None of the values below was calculated or measured; each is a machine-learned estimate of what the named method would yield. Some random noise has been added.

Next is a vacancy whose nearest neighbours include two Sb in Si (Fd-3m) after capturing Co at an interstitial site (remark: all defects neutral), where estimated HSE06 puts the stepwise interstitial binding energy at 2.89 eV.
The value we adopt for the estimated HSE06 defect-pair binding energy of SiGe containing Zr at a site normally held by Ge and Cu at an interstitial site as nearest neighbours (remark: all defects neutral) is about 1.0 eV.
Next is a single F interstitial added to a monovacancy with three Zn substituted in its first shell in silicon, where estimated HSE06 puts the trapping energy (energy released when the neutral cluster binds one more neutral interstitial) at about 3.2 eV.
Density functional theory with estimated HSE06 puts the defect-pair binding energy (all species neutral, positive for attraction) for the Zn interstitial and F substituting for Ge side by side in SiGe, ordered as zinc blende (the real alloy is random) at about 3.50 eV.
Next is the C_i defect attached to a vacancy whose nearest neighbours include two P in Si (remark: all defects neutral), where estimated HSE06 puts the interstitial-to-cluster binding energy at 3.37 eV.
For reference, the estimated HSE06 pair binding strength (energy by which the neutral pair lies below its separate neutral constituents) for a pair of adjacent defects in SiGe, ordered as zinc blende (the real alloy is random) comprising Pd on the Si sublattice and the S_Si substitutional defect is about 1.8 eV.
Based on estimated HSE06, the binding energy (cost of moving the two defects far apart, all species neutral) for the nearest-neighbour pair of Sn on the Si sublattice and Ni occupying one Si site in silicon is estimated at 0.6 eV.
When a single S interstitial trapped by the vacancy-dopant cluster Sb4V in Si (Fd-3m) is treated with estimated HSE06, the incremental binding energy (separate cluster and interstitial minus the combined complex, all neutral) is about 0.54 eV.
The estimated HSE06 prediction for the pair binding energy of the Nb interstitial and one Be atom in place of a host Ge atom side by side in SiGe, ordered as zinc blende (the real alloy is random) (remark: all defects neutral) is 2.0 eV.
Turning to a pair of adjacent defects in SiGe comprising the Nb_Ge substitutional defect and the Sc-on-Ge substitution, the estimated HSE06 pair dissociation energy (energy needed to split the neutral pair into isolated neutral defects) amounts to 1.5 eV.
The value we adopt for the estimated HSE06 neutral-interstitial binding energy of interstitial N added to a vacancy with four Sb on neighbouring lattice sites in silicon is 0.5 eV.
We report the estimated HSE06 neutral-pair binding energy (positive when the pair is more stable than its separate neutral parts) for SiGe, ordered as zinc blende (the real alloy is random) with S at a site normally held by Ge sitting right next to interstitial Al as 2.6 eV.
Result for a complex of interstitial Al and the Ba_Si substitutional defect at nearest-neighbour separation in Si, estimated HSE06 level, neutral-pair binding energy (positive when the pair is more stable than its separate neutral parts): 3.5 eV.
